# Values estimated by a neural network for possibly hypothetical materials (not calculations)

ML-HSE06 + spin-orbit coupling predicts that GaAs0.75Sb0.25/GaAs on AlP(110) (remark: this method failed a lab check) has an electron barrier from GaAs0.75Sb0.25 into GaAs of 0.18 eV.
ML-r2SCAN+rVV10 predicts that antimonene monolayer in contact with TaC(100) has an unrelaxed work of separation W_sep of 0.86 J/m2.
ML-r2SCAN+rVV10 predicts that a (0001) slab of Ti2Ni3As4 (titanium nickel arsenide) [P-6m2] has a work function of 4.96 eV.
ML-r2SCAN meta-GGA gives a (10-1) slab of Eu7Zn16TaSb16 (europium zinc tantalum antimonide) [C2/m] a surface energy σ of 0.47 J/m2.